# Learned estimates of DFT results for materials that may not exist (not first-principles results)

With ML-r2SCAN meta-GGA, we obtain for the (101) facet of ZnNdAsO (P4/nmm) a directionally averaged tensile surface stress of 0.82 N/m. With ML-r2SCAN meta-GGA, we obtain for the (102) facet of PtAgZrMg4La (P4/nmm) a directionally averaged tensile surface stress of 0.73 N/m. With ML-r2SCAN meta-GGA, we obtain for the (10-12) facet of Y6RhSr (P3m1) a directionally averaged tensile surface stress of 0.52 N/m. With ML-r2SCAN meta-GGA, we obtain for the (001) surface of Pr6N3S4Cl (Pnma) a directionally averaged tensile surface stress of 0.04 N/m. Calculations on the (101) facet of ZrBa2O5 (Pnma) with ML-r2SCAN meta-GGA yield a directionally averaged tensile surface stress of 0.35 N/m. With ML-r2SCAN meta-GGA, we obtain for the (111) facet of ScLaO3 (Ibca) a directionally averaged tensile surface stress of 0.71 N/m. Calculations on the (10-110) facet of MoTi4C5 (R-3m) with ML-r2SCAN meta-GGA yield a directionally averaged tensile surface stress of 3.23 N/m. With ML-r2SCAN meta-GGA, we obtain for the (10-10) facet of Bi3SO9B (P63) a directionally averaged tensile surface stress of 0.33 N/m.